# Output of a DFT surrogate (not simulated directly)

Calculations on the ZnBa₂Se₃ (110) surface [Cmc2₁] with ML-r2SCAN yield an IP of 4.7 eV. With ML-r2SCAN, we obtain for Nb₃Sb on top of α-Ga₂O₃(0001) an interface energy of -0.8 J m-2. With ML-r2SCAN, we obtain for In₂AgLa₃S₈ [I4̄2d] (temperature: 300) a mean κ_lat at 300 K with no phonon–isotope scattering (r2SCAN phonon BTE) of 0.6 W/mK. Calculations on a film of Na(110) on Al-ended LiAlO₂(101) with ML-r²SCAN+rVV10 (remark: this method failed a lab check) yield a W_sep of 1.1 J m-2. Calculations on Zn₂Mn₂Cd₄O₁₁ [P4₂/mmc] with ML-HSE06 yield a predicted band gap E_g of 1.8 eV. Calculations on Bi₂Te₃(0001) [R3̄m]/NaLuS₂(0001) [R3̄m] with ML-r²SCAN+rVV10 with HSE06 band edges yield a barrier height for holes going from Bi₂Te₃ to NaLuS₂ of -0.8 eV. With ML-r²SCANh, we obtain for In₁₅MgK₁₅GeO₃₂ [Cm] a predicted band gap E_g of 2.6 eV. With ML-r²SCAN+rVV10, we obtain for MnP₂S₆ [P1] (remark: without LO-TO splitting) a top zone-centre optical mode of 579 1/cm.